A fitted model's guesses for materials that may not exist (not simulated directly).

With ML-r²SCAN+rVV10 with HSE06 band edges, we obtain for BiOF (001) [P4/nmm] on Sr2NBr (10-14) [R-3m] a VBO (BiOF − Sr2NBr) of -3.09 eV.